Surrogate-model predictions

Task: estimate the ML-r²SCAN+rVV10 result for titanium aluminide (001)/copper disulfide (110).
Answer: work of separation 5.49 J/m²

Q: What does ML-r²SCAN+rVV10 give for lead selenide (100)/RbSmS2(10-14)?
A: The work of separation is 0.72 J/m².